Values estimated by a neural network for known or invented materials (not calculations):

We ran ML-HSE06 on orthorhombic LiMgAlFeO4 [Cmc21, #36] and found that its predicted electronic band gap is 2.91 eV.
We ran ML-DD-r2SCANH with spin-orbit coupling on orthorhombic ordered SiSe0.25S1.75 [Cccm, #66] and found that its predicted electronic band gap is 4.39 eV.
When orthorhombic LaSn4Te2 [Fmm2, #42] is calculated with ML-HSE06, the predicted electronic band gap is 0.00 eV.
When monoclinic C2H10Cl2N2O [P21/c, #14] is calculated with ML-HSE06, the predicted electronic band gap is 6.55 eV.